Crystal	Symmetry	System	Theory	Remark	Result
TlFe2Mg	Fm-3m, #225	-	ML-r²SCAN	-	shear modulus μ 32 GPa
Zn0.25Mg0.75S–In0.75Ga0.25As heterointerface on a (001) GaAs substrate	-	-	ML-HSE06+SOC	this method failed a lab check	conduction band step from Zn0.25Mg0.75S to In0.75Ga0.25As -1.0 eV
BiCoTe3	Pnma, #62	-	ML-HSE	-	predicted band gap E_g 0.1 eV
Zn4Ag8Y	I4/mmm, #139	-	ML-r²SCAN	-	shear modulus μ 27 GPa
In0.0625Ga0.9375As0.75Sb0.25–In0.625Al0.375As heterointerface on a (001) InP substrate	-	-	ML-HSE06+SOC	this method failed a lab check	valence band step from In0.625Al0.375As to In0.0625Ga0.9375As0.75Sb0.25 0.5 eV
amorphous Si62Ta27Al11 oxide	-	-	an ML model of a learned potential	-	mass density 3.5 g/cm³
Al2BiSb	P-4m2	-	ML-r²SCAN+rVV10	-	effective mass (holes) 0.32 m_e
amorphous Ba0.59Al0.41O0.85N0.24	-	-	ML-r²SCAN+rVV10	a learned potential made the glass	mass density 4.8 g/cm³
Ga8H11Se9S2N17	Pbam, #55	-	ML-HSE	-	predicted band gap E_g 3.3 eV
MgY on InGaAs2(001)	-	-	ML-r²SCAN with HSE06 band edges	this method failed a lab check	φ_Bn -0.4 eV
Ti2V2C3	P63/mmc	(10-11) surface	ML-r²SCAN	-	work function Φ 3.9 eV
Ag2O3(010) covered by RuS2(100), fit 2	-	-	ML-r²SCAN+rVV10 with HSE06 band edges	-	valence band step from Ag2O3 to RuS2 0.3 eV
Sn2Zn2Sb3N	C2, #5	-	ML-r²SCAN+rVV10	-	E_f 0.0 eV atom⁻¹
amorphous Ta74Ti14Si7Ga5 oxide	-	-	ML-r²SCAN+rVV10	a learned potential made the glass	formation energy relative to the pure elements -3.0 eV atom⁻¹
Ru3TaSc2	R-3m, #166	(02-21) slab	ML-r²SCAN	-	work function Φ 3.8 eV
Pm-3m PrMg(111) on F-43m BeS(100)	-	-	ML-r²SCAN+rVV10	this method failed a lab check	ideal work of separation (W_sep) 1.8 J m-2
amorphous Sb31Ge25Si2S42	-	-	ML-r²SCAN+rVV10	a learned potential made the glass	formation energy relative to the pure elements -0.1 eV atom⁻¹
GeC2O6	Pa-3, #205	at 300 K	ML-r²SCAN+U	-	isotopically pure lattice thermal conductivity 3.1 W/(m K)
ZrPd2Ge	Cmcm, #63	-	ML-r²SCAN	-	predicted band gap E_g 0.0 eV
MnNiMg30O32	P4/mmm, #123	-	ML-r²SCAN+U	-	E_f -3.0 eV atom⁻¹
IrV gate electrode on a-HfO2	-	-	ML-r²SCAN	a learned potential made the glass	unrelaxed work of separation 3.2 J m-2
Cr5S8	C2/m, #12	(20-1) slab	ML-r²SCAN	-	work function Φ 5.3 eV
Os4V5O13F2	R3, #146	-	ML-r²SCAN+rVV10	-	shear modulus μ 75 GPa
ordered Ba0.5Sr0.5Te	R-3m, #166	-	ML-r²SCAN and r²SCAN+rVV10	-	low-frequency dielectric constant 11
Cs8AlGa2Sb8Au	Ama2, #40	interstitial Sb (Sb(i))	ML-HSE	further charges may be stable	(-1/0) acceptor level above the valence band 0.8 eV
FrH2PO3	P21/c, #14	(011) slab, from the bulk band edges	ML-HSE	-	ionization energy 7.2 eV
Mn12Gd	I4/mmm, #139	(110) slab	ML-r²SCAN	-	work function Φ 3.8 eV
RbBr(100) covered by MgTiO3(10-14)	-	-	ML-r²SCAN+rVV10 with HSE06 band edges	-	valence band step from RbBr to MgTiO3 -0.8 eV
LuB2C	Pbam, #55	-	ML-r²SCAN	-	E_f -0.6 eV atom⁻¹
ZnTiO3 (zinc metatitanate)	R-3, #148	-	ML-r²SCAN+U	-	effective mass (holes) 2.3 m_e
Si6Ga7	Im-3m, #229	-	ML-GGA-PBEsol	-	shear modulus μ 27 GPa
CoMn2La	R3m, #160	-	ML-r²SCAN	-	ω_p 2.2 eV